Estimates from a network trained on simulations for possibly hypothetical materials.

ML-r2SCAN run on orthorhombic Ba2SrTe3 (Immm), neutral Te vacancy (V_Te), Te-rich finished: formation energy = 4.57 eV
ML-r²SCAN with HSE06 band edges run on monoclinic Y2O3 (C2/m), O vacancy (V_O), in the growth that favours it most (remark: further charges may be stable) finished: formation energy with Fermi level in mid gap = -1.85 eV
ML-r2SCAN run on cubic Au (Fm-3m), dilute Ta impurity finished: heat of solution from its element = 0.41 eV
ML-r2SCAN run on monoclinic Sc2RhSi2 (C2/m) finished: plasma frequency = 2.63 eV
ML-r2SCAN run on orthorhombic CrOs2Ir (Cmcm) finished: formation energy = -0.09 eV/atom
ML-r2SCAN run on amorphous SiO2/HfO2 gate stack with 75% Ce–25% Sc oxide dipole layer (remark: a learned potential made the glass; this method failed a lab check; the HfO2 is largely crystalline) finished: threshold shift = -0.438 V
ML-r2SCAN run on CdGa2O4 (P21/c), at 300 K finished: isotopically pure lattice thermal conductivity = 2.06 W/(m K)
ML-r2SCAN run on Ta3Al (Pnma) finished: shear modulus = 75 GPa